Properties predicted by machine learning for real and hypothetical materials (not calculations)

ML-r2SCAN+rVV10 gives AsHg$_2$K$_3$S$_{10}$Te$_2$ (I-43m) a B$_0$ of 21 GPa.

an ML model of the study of adsorption in HSE06+D4 (starting from r2SCAN+rVV10's structures) predicts that the (010) surface of Cs2ZnTiSe4 (Fddd) has an adsorption energy ΔE_S calculated with HSE06+D4 of 0.6 eV.

ML-GGA-PBEsol gives KPt2ZnGa2 (P4/nmm) a formation energy of -0.4 eV atom⁻¹.

ML-HSE gives the (0001) surface of MgSb2O6 (P-31m) (from the bulk band edges) an ionization potential of 8.4 eV.